Calculated results with some random noise added

According to approximate HSE06, interstitial H in monoclinic ZrO2 has a ε(+1/-1) above the valence band maximum of 3.91 eV.
According to approximate HSE06, the N_O substitutional defect with one Y atom in place of a host Ti atom as its nearest neighbour in anatase TiO2 (remark: N_O–Y_Ti(+4) has rearranged away from the named sites; N_O–Y_Ti(+4) may not be converged; the host may rearrange around N_O–Y_Ti(+4)) has a ε(+4/+1) − E_V of 2.08 eV.
At the approximate HSE06 level, the Ge_Si-Pt_Si complex in silicon shows a E(+1/0) − E_VBM of 0.65 eV.
At the approximate HSE06 level, the Mg-on-B substitution with one C atom in place of a host N atom as its nearest neighbour in c-BN shows a thermodynamic charge transition level (0/-1) from the valence band of 1.79 eV.
According to approximate HSE06, a nearest-neighbor pair of a missing W atom and Re replacing a W atom in bulk 2H-WSe2 has a E(-1/-2) − E_VBM of 1.13 eV.
According to approximate HSE06, one N atom in place of a host P atom with the P_In substitutional defect as its nearest neighbour in zinc-blende InP has an energy of the +2/0 transition above the valence band top of 0.78 eV.
According to approximate HSE06, substitutional Ge on the Al site adjacent to Mg on the Al sublattice in α-Al2O3 (space group R-3c) (remark: some electrons of Ge_Al–Mg_Al(-3) may be the host's own; some electrons of Ge_Al–Mg_Al(-4) may be the host's own) has a position of the -3/-4 level above the VBM of 7.48 eV.
At the approximate HSE06 level, one Mo atom in place of a host W atom directly beside one H atom in an interstitial position in 2H-WS2 shows a 0/-1 ionization level above the VBM of 0.9 eV.
According to approximate HSE06, O on N's site next to S on N's site in wurtzite GaN has a thermodynamic charge transition level (+2/0) from the valence band of 3.41 eV.
According to approximate HSE06, the C-on-O substitution as a nearest neighbour of a single F interstitial in α-quartz SiO2 (remark: C_O–F_i can rearrange into a lower defect) has a 0/-1 thermodynamic level (from VBM) of 5.63 eV.
At the approximate HSE06 level, Si on Ge's site next to Y on Ge's site in quartz-type GeO2 (remark: Si_Ge–Y_Ge can rearrange into a lower defect; the host may rearrange around Si_Ge–Y_Ge(+1)) shows a transition level above valence band (+1/0) of 0.8 eV.
According to approximate HSE06, F on O's site next to N on O's site in rhombohedral LaAlO3 (space group R-3c) (remark: the host may rearrange around F_O–N_O(+3); the host may rearrange around F_O–N_O(+2)) has a +3/+2 ionization level above the VBM of 1.6 eV.
At the approximate HSE06 level, a complex of Y on the Zr site and an O vacancy in Hf0.5Zr0.5O2 in hafnia's polar orthorhombic form, with Hf and Zr in alternate (001) planes shows a ε(0/-1) referenced to the valence band edge of 4.2 eV.
According to approximate HSE06, a complex of Al replacing a Hf atom and a Si atom occupying a Hf site in baddeleyite-type HfO2 (remark: the host may rearrange around Al_Hf–Si_Hf(+1)) has a transition level above valence band (+1/0) of 0.36 eV.
At the approximate HSE06 level, the first-neighbour pair formed by Ge occupying one Si site and the Mg-on-Si substitution in 4H-SiC shows a 0/-1 charge-state transition energy above the VBM of 0.83 eV.
At the approximate HSE06 level, Zr on Ga's site next to a vacancy of O in beta-Ga2O3 (space group C2/m) (remark: at or just beyond a band edge in HSE06) shows a 0/-1 level, VBM-referenced of 4.82 eV.